Ge₅As₄₃Sb₉Te₇Se₃₆ glass by ML-r²SCAN+D3 (remark: a learned potential made the glass) -> per-atom formation energy 0.00 eV per atom
Ge₂₀Sb₅₁Se₅S₂₄ glass by ML-r²SCAN+rVV10 (remark: a learned potential made the glass) -> energy of formation ΔEf -0.01 eV per atom
ZnMnSeS in I4mm, at 300 K by ML-r²SCAN -> monoisotopic lattice thermal conductivity 11.5 W/(m·K)
InRuTe4 in P21/c, Te migration by the vacancy mechanism, charge: -2, path: the easiest by ML-r²SCAN on a learned potential's paths -> migration energy 1.22 eV
Cd₀.₅Mg₀.₅S₀.₆₂₅Te₀.₃₇₅/Cd₀.₀₆₂₅Mg₀.₉₃₇₅S₀.₈₁₂₅Se₀.₁₈₇₅ on a (001) Zn₀.₆₈₇₅Cd₀.₃₁₂₅Se substrate by ML-HSE06+SOC (remark: this method failed a lab check) -> conduction band offset ΔEc (positive if lower in the first layer) 0.53 eV
MoN/SiO₂ gate stack by ML-r²SCAN (remark: a learned potential made the glass) -> unrelaxed Wad 1.17 J/m^2
NbInSiSn₅Te₅ in P4/m by ML-r²SCAN -> G 17.1 GPa
Ta₂AlC/Si(100) by ML-r²SCAN with HSE06 band edges (remark: this method failed a lab check) -> n-SBH 0.27 eV
Na₉GaMo₂N₂₄ in P3̄m1 by ML-r²SCAN+U -> G 19.1 GPa
Si₀.₇₇Ta₀.₂₃O₁.₂₁₆N₀.₅₉₉ glass by ML-r²SCAN (remark: a learned potential made the glass) -> zero-frequency dielectric constant 7.8
crystalline TiHfN₂/Al₂O₃ gate stack by ML-r²SCAN (remark: a learned potential made the glass; this method failed a lab check) -> effective metal work function 3.23 eV
CaCd3I8 in R-3m, at 300 K by ML-r²SCAN+U+rVV10 -> monoisotopic lattice thermal conductivity 0.89 W/(m·K)
VNi in Pm-3m by ML-r²SCAN -> G 62 GPa
BaBi₂O₆ in P3̄1m, Hf_{Bi} by an ML model of the study of a defect (r²SCAN, against HSE06's band edges) (remark: further charges may be stable) -> defect formation enthalpy at mid-gap EF under the growth conditions most favourable to the defect 1.67 eV
MgNiSi₃ in Cmmm by ML-r²SCAN -> plasma frequency 4.91 eV
Y₃CoSn₃ in C2/m by ML-r²SCAN (remark: without LO-TO splitting) -> top zone-centre optical mode 215 cm^-1
monoclinic VS₄(111̄) contacted by cubic TiN(100) by ML-r²SCAN+rVV10 with HSE06 band edges (remark: this method failed a lab check) -> n-SBH 0.41 eV
a-SiO₂/(In,Dy)Ox/a-HfO₂ (In:Dy = 50:50 in the interlayer) by ML-r²SCAN (remark: a learned potential made the glass; this method failed a lab check; the HfO2 is largely crystalline) -> ΔVt -0.248 V
TaC(100)/monolayer MoSi₂N₄ contact by ML-r²SCAN+rVV10 -> work per unit area to rigidly separate the interface 0.48 J/m^2
AsC₄O₄F(H₂O)₂ homobilayer by ML-r²SCAN+rVV10 (remark: this method failed a lab check) -> W_sep 0.306 J/m^2
Sr₃Ti₆In₃N₁₁ (101̄0) surface in P6̄2m by ML-r²SCAN -> workfunction 3.10 eV
W2Ir3B5 in P-6m2 by ML-r²SCAN -> predicted band-gap energy 0.00 eV
AgAlO2 in P63/mmc, N on O's site by ML-r²SCAN with HSE06 band edges (remark: further charges may be stable) -> acceptor ionization energy (−/0) 1.13 eV
I-42d AgGaTe2(101) on Fd-3m Ni(100), fit 2 by ML-r²SCAN+rVV10 with HSE06 band edges -> valence band offset ΔEv (positive if lower in the substrate) 0.71 eV
ScIr2 on AlSb(001) by ML-r²SCAN with HSE06 band edges (remark: this method failed a lab check) -> n-SBH 0.86 eV
ZrV2InC in P4/mmm by ML-r²SCAN -> bulk modulus 145 GPa
Ti3In2CoNi6 in C2/m by ML-r²SCAN (remark: without LO-TO splitting) -> top zone-centre optical mode 271 cm^-1
KTa₀.₅Sb₀.₅O₃/SrSnO₃ on a (001) Ba₀.₅Pb₀.₅Hf₀.₂₅Sn₀.₇₅O₃ substrate by an ML model of a dielectric-dependent hybrid+SOC (remark: this method failed a lab check) -> conduction band offset ΔEc (positive if lower in the first layer) -0.71 eV
42.2GeO₂·30SiO₂·11.1Nb₂O₅·16.7TeO₂ glass by ML-r²SCAN+rVV10 (remark: a learned potential made the glass) -> energy of formation ΔEf -2.20 eV per atom
HfFe₂Si₂ (001) surface in I4/mmm by ML-r²SCAN -> workfunction 3.55 eV
BaBe₈Zn₁₅S₂₄ (1̄11) surface in P1 by ML-r²SCAN -> surface energy γ 0.51 J/m^2
ZrOsB2 in I-4m2 by ML-r²SCAN -> G 146 GPa